Surrogate-model predictions

monoclinic HfO2 (P21/c), vacancy of Hf next to interstitial O | ML-predicted HSE06 | binding energy (attraction positive) for v_Hf(-2) + O_i(0) → v_Hf–O_i(-2) 2.07 eV
corundum (Al2O3), Nb_Al substitutional defect adjacent to Cl on the O sublattice | ML-HSE06 | stabilization energy of the pair in Cl_O(+1) + Nb_Al(0) → Cl_O–Nb_Al(+1) 0.44 eV
baddeleyite (ZrO2), Ga on Zr's site next to W on Zr's site | surrogate HSE06 | energy lowering upon pairing, Ga_Zr(-1) + W_Zr(-1) + e⁻ → Ga_Zr–W_Zr(-3) 0.01 eV
4H-SiC, O occupying one C site and a single Ag atom replacing C on neighbouring sites | ML-estimated HSE06 | binding energy with the Fermi level at the valence band's top -0.2 eV
α-quartz SiO2, Sb occupying one Si site paired with substitutional Ga on the Si site at nearest-neighbour distance | ML-predicted HSE06 (remark: shallow levels aren't counted) | 0/-2 level, VBM-referenced 5.7 eV
silicon, first-neighbour pair formed by a single Ag atom replacing Si and B occupying one Si site | estimated HSE06 | binding energy when E_F lies at the conduction band's bottom -0.11 eV